Estimated by a model fitted to DFT

zinc-blende CdTe, C at a Te site next to Ti replacing a Cd atom | ML-predicted HSE06 | binding energy (positive if they attract) (C_Te(-2) + Ti_Cd(+1) → C_Te–Ti_Cd(-1)): 0.89 eV
monoclinic HfO2, N_O-V_O pair | surrogate HSE06 | equilibrium binding energy at the conduction band's bottom: -0.22 eV
beta-Ga2O3, substitutional P on the Ga site directly beside Hf at a site normally held by Ga | estimated HSE06 | energy gain upon Hf_Ga(+1) + P_Ga(0) → Hf_Ga–P_Ga(+1): 0.36 eV
diamond cubic Si [Fd-3m], substitutional Be on the Si site and the Na interstitial on neighbouring sites | surrogate HSE06 | binding energy (positive if they attract) (Be_Si(-2) + Na_i(+1) → Be_Si–Na_i(-1)): 0.95 eV